Estimated by a model fitted to DFT

At the surrogate r2SCAN+rVV10 level, Ag(001) on Mg-terminated KMgF3(001) (remark: this method failed a lab check: a work of adhesion's change between two substrates) shows a work of separation of 0.5 J/m^2.
According to surrogate r2SCAN+rVV10, a tetragonal Co2B(110)/cubic SrSe(100) junction (remark: this method failed a lab check: work of separation) has a work of separation of 1.3 J/m^2.
At the surrogate r2SCAN+rVV10 level, a cubic YP(100)/hexagonal WSe2(0001) junction (remark: this method failed a lab check: work of separation) shows a work of separation of 0.5 J/m^2.
According to surrogate r2SCAN+rVV10, a fcc Ag(111)/wolframite InNbO4(110) junction (remark: this method failed a lab check: work of separation) has a work of separation of 1 J/m^2.
At the surrogate r2SCAN+rVV10 level, a hexagonal Dy(10-11)/tetragonal Mn2Au(001) junction shows a work of separation of 3 J/m^2.
At the surrogate r2SCAN+rVV10 level, C2/m SrBi2O4(100) on Fm-3m KCl(100) shows a work of separation of 0.2 J/m^2.
According to surrogate r2SCAN+rVV10, a C15 NdPt2(110)/cubic LaPt2(110) junction has a work of separation of 3.5 J/m^2.
At the surrogate r2SCAN+rVV10 level, a cubic HfRu(110)/cubic TiCoSb(110) junction (remark: this method failed a lab check: work of separation) shows a work of separation of 3.6 J/m^2.
At the surrogate r2SCAN+rVV10 level, a rock-salt PaAs(100)/cubic LaCd(110) junction shows a work of separation of 1.6 J/m^2.
According to surrogate r2SCAN+rVV10, F-43m NiMnSb(110) on P-6m2 MoP(0001) has a work of separation of 3.6 J/m^2.
At the surrogate r2SCAN+rVV10 level, an orthorhombic GeAsSe(001)/orthorhombic MgTi2O5(110) junction shows a work of separation of 0.3 J/m^2.
At the surrogate r2SCAN+rVV10 level, Cmcm CaAg(010) on I4/mcm Ir3Si(101) shows a work of separation of 2.8 J/m^2.